These calculated values have been blurred a little, so none is exact.

The approximate HSE06 result for the E_CBM - E(0/2+) of a defect pair of an O dopant on an As site and a Te dopant on an As site in zinc-blende aluminum arsenide (F-43m) (remark: the host may rearrange around O_As–Te_As(0)) is 1.50 eV.
As for a defect pair of a Ta dopant on a W site and a W vacancy in tungstenite (tungsten disulfide) (P6_3/mmc) (remark: Ta_W–v_W(-3) may not be converged), the E_CBM - E(3−/2−) with approximate HSE06 comes out at 0.67 eV.
Based on approximate HSE06, the E_CBM - E(−/+) for a defect pair of a F dopant on a N site and a Zn dopant on a Ga site in alpha-gallium nitride is estimated at -0.09 eV.
[approximate HSE06] The E_CBM - E(2−/−) for a defect pair of an In dopant on a Sn site and a N dopant on an O site in rutile tin dioxide (remark: at or just beyond a band edge in HSE06) is -0.24 eV.
For a defect pair of a Ga dopant on a Zr site and a Sr dopant on a Zr site in monoclinic zirconia (P2_1/c) (remark: the host may rearrange around Ga_Zr–Sr_Zr(0); the host may rearrange around Ga_Zr–Sr_Zr(-1)), the E_CBM - E(−/0) at the approximate HSE06 level of theory is 4.75 eV.
At the approximate HSE06 level, the E_CBM - E(3−/−) for a defect pair of a C dopant on an Al site and a Ti dopant on an Al site in α-alumina (remark: C_Al–Ti_Al(-1) has rearranged away from the named sites; C_Al–Ti_Al(-3) has rearranged away from the named sites) is 3.17 eV.
For N on O's site next to a vacancy of O in HfZrO4 (Pc, an ordered alloy) (remark: N_O–v_O(+5) may not be converged; a level of N_O–v_O may be missing), the approximate HSE06 E_CBM - E(3+/5+) is about 3.84 eV.
